Estimates from a network trained on simulations for real and hypothetical materials (not simulated directly).

Ga₂Se₅ (space group I4/m), (101) surface, from the bulk band edges; ML-hybrid DFT (HSE06); ionization energy: 6.10 eV
Ta(100)–1L-arsenene interface; ML-r2SCAN+rVV10; work per unit area to rigidly separate the interface: 5.62 J/m2
TiCoGe (space group Pnma); ML-hybrid DFT (HSE06); estimated energy gap: 0.00 eV
GeCN₂ (space group R3̄m); ML-r2SCAN+rVV10; E_form: 0.26 eV per atom
Zr₂TeSeS (space group Immm), Seᵢ migration, path: the easiest; ML-r2SCAN on a learned potential's paths; migration barrier: 0.47 eV
largely disordered Zn gate on HfO₂; ML-DFT (r2SCAN) (remark: a learned potential made the glass; this method failed a lab check); WF_eff: 3.90 eV
CaV₃O₈ (space group P2₁/m); ML-DFT (r2SCAN); estimated energy gap: 0.66 eV
aluminum boron oxynitride glass (B/(Al+B) = 0.34, N/(N+O) = 0.21); ML-DFT (r2SCAN) (remark: a learned potential made the glass); ε(0): 7.41
AlTi3Zr2 (space group P63/mmc); ML-r2SCAN, quasi-harmonic to first order; direction-averaged linear expansion coefficient α_L(300 K) computed with the r2SCAN functional: 7.9 ×10⁻⁶ K⁻¹
Zn₂TiTe₄ (space group I4̄); ML-DFT (r2SCAN); high-frequency dielectric constant ε_∞ (r2SCAN): 10.3
ScHfPt2 (space group Cmcm), (010) surface; ML-RPBE; H adsorption energy (RPBE): -0.27 eV
Sr₂GaSiP (space group P4̄2m), P on the Ga site; ML-hybrid DFT (HSE06) (remark: further charges may be stable); ε(-/0) − E_v: 0.59 eV